Calculated results with some random noise added

rutile SnO2, Sb_Sn-Zn_Sn complex | approximate HSE06 | transition level above valence band (0/-1) 1.78 eV
monoclinic HfO2, Si substituting for Hf paired with a single F atom replacing O at nearest-neighbour distance | approximate HSE06 | ε(+1/0) − E_V 4.76 eV
α-Al2O3, complex of the C-on-Al substitution and Zn substituting for Al at nearest-neighbour separation | approximate HSE06 | +2/+1 thermodynamic level (from VBM) 0.67 eV
silicon, complex of an interstitial N atom and a single Bi atom replacing Si at nearest-neighbour separation | approximate HSE06 | transition level above valence band (+1/0) 0.34 eV
Cu2O (space group Pn-3m), complex of a Cl_O substitution and Cl on the O site | approximate HSE06 | +1/0 level, VBM-referenced 0.24 eV
hexagonal La2O3, Ge_La-Y_La complex | approximate HSE06 (remark: Ge_La–Y_La(-1) has rearranged away from the named sites; the host may rearrange around Ge_La–Y_La(-1); the host may rearrange around Ge_La–Y_La(-3)) | ε(-1/-3) referenced to the valence band edge 4.65 eV
2H-AlN, B on Al's site next to Li on Al's site | approximate HSE06 (remark: the host may rearrange around B_Al–Li_Al(+1)) | +1/0 charge-state transition energy above the VBM 0.83 eV
monoclinic ZrO2, N_O-Ta_Zr complex | approximate HSE06 (remark: N_O–Ta_Zr(+6) may not be converged) | position of the +6/+5 level above the VBM -0.5 eV
fluorite CaF2, sodium substituting for calcium | approximate HSE06 | transition level above valence band (0/-1) 1.18 eV
Hf0.5Zr0.5O2 in hafnia's polar orthorhombic form, with Hf and Zr in alternate (001) planes, aluminum substituting for hafnium paired with a titanium atom occupying a hafnium site | approximate HSE06 (remark: Al_Hf–Ti_Hf can rearrange into a lower defect) | -1/-2 level relative to the VBM 4.43 eV
bixbyite In2O3, one Zn atom in place of a host In atom adjacent to the F interstitial | approximate HSE06 (remark: Zn_In–F_i can rearrange into a lower defect) | energy of the -1/-2 transition above the valence band top 1.88 eV
bulk 2H-WS2, 1NN complex of a single S vacancy with Mo at a site normally held by W | approximate HSE06 | transition level for 0/-1 relative to the VBM 0.91 eV
wurtzite GaN, Mg replacing a Ga atom paired with an extra, interstitial F atom | approximate HSE06 (remark: Mg_Ga–F_i can rearrange into a lower defect) | ε(-1/-2) referenced to the valence band edge 1.27 eV
sphalerite (ZnS), first-neighbour pair formed by a single Zn vacancy and the V_Zn defect | approximate HSE06 (remark: v_Zn–v_Zn can rearrange into a lower defect) | thermodynamic charge transition level (-2/-3) from the valence band 2.45 eV
hafnon, HfSiO4, Al substituting for Si next to an empty O lattice site | approximate HSE06 | location of ε(+2/+1) above the valence band edge 0.43 eV
cubic Sc2O3 (space group Ia-3), vacancy on the scandium site next to a hydrogen atom at an interstitial site | approximate HSE06 (remark: the host may rearrange around v_Sc–H_i(+2); the host may rearrange around v_Sc–H_i(+1)) | ε(+2/+1) referenced to the valence band edge 1 eV